Estimates, from a fitted model

For each compound: ML-estimated elastic stiffness c_12 [GPa]; ML-estimated volume per atom [Å³/atom]; ML-estimated melting temperature [K]
Mg0.99Mn0.01O2H2: 43 8.19 1013
TlH: 23 19.06 379
LiTe3F19: 5.7 14.47 357
Hf0.96Y0.04O1.909: 150 11.44 2748
SiGeS4: 2.6 23.1 1169
Lu2Ru: 51 22.4 1592
F2: 3.6 15.15 78.0
terbium ruthenate (Tb2Ru2O7): 140 11.97 2017
CMg2: 12 13.51 1838
LiFeBr4 (I41/a): 12 27.5 579
BaGdCuCoS5: 41 21.0 1341
HCd: 39 13.71 556
PrFe2B2N (I4/mmm): 120 11.38 1828
Ag0.57Ge0.43: 63 18.15 732
Mo5P3: 170 14.15 2111
MgPt: 100 15.41 1973
B2 YPd: 72 21.4 1713
Pt0.2Ni0.8: 170 11.84 1694
erbium hafnate (Er2Hf2O7): 100 12.87 2617
Al0.72Si0.08Co6.32W0.88: 170 11.52 1549
Pt0.31Rh0.69: 200 14.18 2086
LiHoMnGeF10: 42 12.73 934
MnGeCu2: 100 13.02 1068
Zr2PtZn: 110 18.63 1644